Machine-learning estimates, not calculations

AuSn (0001) [P63/mmc] on top of ZrRh3 (110) [Pm-3m]; estimated r²SCAN+rVV10; work of separation per unit area 3.14 J m-2
TaP (101) [I41md] on top of YPd3 (111) [Pm-3m]; estimated r²SCAN+rVV10; work of separation per unit area 2.96 J m-2
In (101) [I4/mmm] on top of NiS (11-20) [R3m]; estimated r²SCAN+rVV10; work of separation per unit area 1.19 J m-2
Nb3Au (100) [Pm-3n] on top of HfSi (210) [Pnma]; estimated r²SCAN+rVV10; work of separation per unit area 3.89 J m-2